Calculated results with some random noise added

1. rhombohedral LiTaO3, S_O bound to a nearest-neighbour O vacancy [+2]: approximate r2SCAN (remark: The lowest form's or the saddle's largest moves, in the smaller cell and then in HSE06, add up to over 0.8 Å, so HSE06's value is less sure) migration barrier (within the (0 0 1) plane) 1.42 eV
2. 4H-SiC in P63mc, Al-on-Si substitution with a single O interstitial as its nearest neighbour: approximate HSE06 charge-conserving binding energy for Al_Si(-1) + O_i(0) → Al_Si–O_i(-1) 0.02 eV
3. diamond-cubic Ge, N-on-Ge substitution and the As-on-Ge substitution on neighbouring sites: approximate HSE06 neutral-state association energy 1.95 eV
4. θ-Al2O3, first-neighbour pair formed by the Al monovacancy and the Ga_Al substitutional defect: approximate HSE06 (remark: Ga_Al–v_Al(-3) may not be converged; v_Al(-3) may not be converged) binding energy (positive if they attract) (Ga_Al(0) + v_Al(-3) → Ga_Al–v_Al(-3)) 0.11 eV
5. MoS2 in P63/mmc, Zn(i), q = 0, bulk 2H: approximate r2SCAN hopping barrier for long-range diffusion (within the (0 0 1) plane) 0.96 eV
6. monoclinic HfO2 in P21/c, S_O substitution next to Sr on the Hf site: approximate HSE06 energy of the +2/0 transition below the conduction band bottom 3.84 eV
7. Y3Al5O12, +3 state of the B interstitial, garnet: approximate r2SCAN diffusion barrier (in all three dimensions) 1.21 eV
8. CaF2 in Fm-3m, vacant Ca site paired with Na at a site normally held by Ca at nearest-neighbour distance: approximate HSE06 (remark: the host may rearrange around Na_Ca–v_Ca(-1)) location of ε(-1/-2) above the valence band edge 2.85 eV